Properties predicted by machine learning for known or invented materials (not calculations).

ML-HSE06 run on Ra5Bi2O2 (C2/m) finished: estimated E_g^dir = 1.17 eV
ML-r2SCAN+rVV10 run on C6H12La4O18P6 (P-1) finished: estimated E_g^dir = 5.23 eV
ML-HSE06 run on Ca2CoMoO6 (P-1) finished: estimated E_g^dir = 2.46 eV
ML-HSE06 run on BaSr2Ca2Cl10 (I4/mmm) finished: estimated E_g^dir = 6.41 eV
ML-HSE06 run on Sr9Ru16Se48(Se2)2 (P-1) finished: estimated E_g^dir = 1.16 eV
ML-r2SCAN+U+rVV10 run on Mg(OH)Br (C2/m) finished: estimated E_g^dir = 4.82 eV
ML-HSE06 run on Sn(PO4)Cl (C2/c) finished: estimated E_g^dir = 4.85 eV
ML-HSE06 run on Al3Sn2F17 (P-1) finished: estimated E_g^dir = 6.99 eV